# Properties predicted by machine learning for real and hypothetical materials (not simulated directly)

Formula  Theory  Remark  Work of separation [J/m²]
stack of two MnCoTe4 monolayers  ML-r²SCAN+rVV10  this method failed a lab check  0.512
bilayer CaSO3  ML-r²SCAN+rVV10  this method failed a lab check  0.302
stack of two GeBi2Te4 monolayers  ML-r²SCAN+rVV10  this method failed a lab check  0.314
stack of two RhPdCl4 monolayers  ML-r²SCAN+rVV10  this method failed a lab check  0.271
stack of two PdCl2 monolayers  ML-r²SCAN+rVV10  this method failed a lab check  0.258
bilayer PtOS  ML-r²SCAN+rVV10  this method failed a lab check  0.349
stack of two ZrNbS4 monolayers  ML-r²SCAN+rVV10  this method failed a lab check  0.328
bilayer HfGeTe4  ML-r²SCAN+rVV10  this method failed a lab check  0.345
bilayer YOCl  ML-r²SCAN+rVV10  this method failed a lab check  0.266
stack of two LiC2N2H2S2Cl monolayers  ML-r²SCAN+rVV10  this method failed a lab check  0.290
stack of two Bi3S4 monolayers  ML-r²SCAN+rVV10  this method failed a lab check  0.317
stack of two Zn2In2S5 monolayers  ML-r²SCAN+rVV10  this method failed a lab check  0.521